Estimates, from a fitted model

For each compound: ML-estimated Debye temperature Θ_D [K]; ML-estimated volume per atom [Å³]; ML-estimated polycrystalline bulk modulus [gigapascals]
Mn2.1Nb0.9 is 415, 13.58, 170
Mg13Ga3 is 342, 21.3, 42
Zr2Sc2Ge2N is 424, 17.25, 140
Ir2CsO6 is 277, 14.89, 120
CoSb2S4 is 218, 21.7, 32
CrAl12Dy4 is 425, 18.64, 90
Yb2S is 212, 26.3, 49
Tl20TeMo4 is 112, 26.3, 43
O5As4 is 238, 16.45, 17
YbPPt (P-6m2) is 224, 18.11, 140
Ti6SiNi6 is 433, 13.50, 170
MnEuSi is 279, 21.7, 51
BaBi2PdO5 is 236, 16.16, 69
FeMn2As2 is 293, 15.37, 73
Ba2FeOsO6 is 391, 13.22, 150
GdBeI5 is 122, 38.8, 15
BiMnS3 is 223, 22.2, 44
Y2FSe is 318, 20.2, 80
Au2InTb2 is 201, 23.1, 90
NiCo2Si is 450, 10.78, 230
Rh0.44Pb2.56 is 109, 27.3, 43
Sn0.77In0.23Te is 184, 31.5, 37
Ga0.08Sn0.92 is 177, 27.1, 50
B5Sn2Au is 406, 12.69, 140